Estimated by a model fitted to DFT

Calculations on cubic ZrRh3(100) deposited on body-centered tetragonal In(110) with estimated r2SCAN+rVV10 yield an ideal work of separation (W_sep) of 3.51 J/m2.
Calculations on a Zn(0001)/MoN(10−10) (δ-MoN type) stack with estimated r2SCAN+rVV10 (remark: this method has passed no lab check, and failed one on pairs that react) yield a separation work of 1.35 J/m2.
With estimated r2SCAN+rVV10, we obtain for tetragonal SnO2(110) deposited on cubic MgTe2(110) an ideal work of separation (W_sep) of 1.51 J/m2.
Calculations on trigonal AgScSe2(10-10) deposited on orthorhombic Ag2BaSnS4(010) with estimated r2SCAN+rVV10 yield an ideal work of separation (W_sep) of 0.82 J/m2.
Calculations on orthorhombic Al4CO4(010) deposited on trigonal Te(10-10) with estimated r2SCAN+rVV10 yield an ideal work of separation (W_sep) of 0.36 J/m2.
Calculations on cubic LuNiSb(110) deposited on monoclinic TiS3(001) with estimated r2SCAN+rVV10 yield an ideal work of separation (W_sep) of 1.36 J/m2.
Calculations on tetragonal TiAl3(001) deposited on hexagonal MnAs(10-10) with estimated r2SCAN+rVV10 yield an ideal work of separation (W_sep) of 2.33 J/m2.
With estimated r2SCAN+rVV10, we obtain for hexagonal Pm(0001) deposited on bcc W(111) an ideal work of separation (W_sep) of 3.52 J/m2.
Calculations on cubic Ta3Al2C(100) deposited on rhombohedral B(01-12) with estimated r2SCAN+rVV10 (remark: this method failed a lab check: work of separation) yield an ideal work of separation (W_sep) of 4.36 J/m2.
Calculations on a V(110)/Li2CO3(001) (zabuyelite type) stack with estimated r2SCAN+rVV10 (remark: this method failed a lab check: a work of adhesion's change between two substrates) yield a separation work of 1.18 J/m2.
Calculations on orthorhombic Ag3Sn(001) deposited on hexagonal V2AlC(0001) with estimated r2SCAN+rVV10 yield an ideal work of separation (W_sep) of 3.48 J/m2.
With estimated r2SCAN+rVV10, we obtain for cubic BAs(111)B deposited on trigonal MgAl2C2(0001) an ideal work of separation (W_sep) of 2.42 J/m2.
Calculations on fcc Pt(100) deposited on cubic ZrN(100) with estimated r2SCAN+rVV10 yield an ideal work of separation (W_sep) of 3.89 J/m2.
Calculations on monoclinic NbSe3(001) deposited on cubic CoAl(110) with estimated r2SCAN+rVV10 yield an ideal work of separation (W_sep) of 1.69 J/m2.
Calculations on Imma MgB7(001) on P63mc AlN(10-10) with estimated r2SCAN+rVV10 yield an ideal work of separation (W_sep) of 2.58 J/m2.
Calculations on hexagonal La(0001) deposited on MAX-phase Zr2InN(10-10) with estimated r2SCAN+rVV10 yield an ideal work of separation (W_sep) of 1.74 J/m2.
Calculations on rhombohedral Y2C(0001) deposited on monoclinic ZrS3(001) with estimated r2SCAN+rVV10 (remark: this method failed a lab check: work of separation) yield an ideal work of separation (W_sep) of 2.86 J/m2.
Calculations on orthorhombic ScSi(010) deposited on fcc Pd(100) with estimated r2SCAN+rVV10 yield an ideal work of separation (W_sep) of 4 J/m2.
Calculations on hexagonal ZrNi3(10-10) deposited on rhombohedral TiNb3O6(10-11) with estimated r2SCAN+rVV10 (remark: this method failed a lab check: work of separation) yield an ideal work of separation (W_sep) of 1.67 J/m2.
Calculations on Re(0001) on Nb-ended NbB2(0001) (aluminium diboride structure) with estimated r2SCAN+rVV10 (remark: this method has passed no lab check, and failed one on pairs that react) yield a separation work of 5.62 J/m2.
With estimated r2SCAN+rVV10, we obtain for tetragonal CuAu(110) deposited on 1T'-MoTe2(001) an ideal work of separation (W_sep) of 1.06 J/m2.
With estimated r2SCAN+rVV10, we obtain for a CoAl(110)/TaC(001) (rock salt type) stack (remark: this method has passed no lab check, and failed one on pairs that react) a separation work of 2.84 J/m2.
Calculations on Ca(111) on Sr-ended SrZrO3(010) (orthorhombic perovskite structure) with estimated r2SCAN+rVV10 (remark: this method failed a lab check: a work of adhesion's change between two substrates) yield a separation work of 0.83 J/m2.
With estimated r2SCAN+rVV10, we obtain for trigonal Si3N4(10-10) deposited on cubic ZnAl2O4(110) an ideal work of separation (W_sep) of 3.39 J/m2.
Calculations on Fm-3m ErSb(100) on P63/mmc V2AlC(0001) with estimated r2SCAN+rVV10 yield an ideal work of separation (W_sep) of 2.67 J/m2.
Calculations on Mg(0001) on Mo2N(100) (anti-anatase structure) with estimated r2SCAN+rVV10 (remark: this method has passed no lab check, and failed one on pairs that react) yield a separation work of 2.33 J/m2.
With estimated r2SCAN+rVV10, we obtain for Fm-3m ZrB12(110) on Ia-3 Dy2O3(110) (remark: this method failed a lab check: work of separation) an ideal work of separation (W_sep) of 2.74 J/m2.
Calculations on rhombohedral LaCuO2(01-12) deposited on cubic PbTiO3(100) with estimated r2SCAN+rVV10 yield an ideal work of separation (W_sep) of 1.65 J/m2.
With estimated r2SCAN+rVV10, we obtain for orthorhombic HfSi2(010) deposited on tetragonal BaCu2O2(001) (remark: this method failed a lab check: work of separation) an ideal work of separation (W_sep) of 2.32 J/m2.
Calculations on a La(111)/V-terminated V3Si(001) (A15 type) stack with estimated r2SCAN+rVV10 (remark: this method has passed no lab check, and failed one on pairs that react) yield a separation work of 2.85 J/m2.
With estimated r2SCAN+rVV10, we obtain for cubic SrF2(111) deposited on cubic Li2Te(111) an ideal work of separation (W_sep) of 0.37 J/m2.
With estimated r2SCAN+rVV10, we obtain for fcc Al(111) deposited on rhombohedral Ni3Se2(10-11) an ideal work of separation (W_sep) of 1.48 J/m2.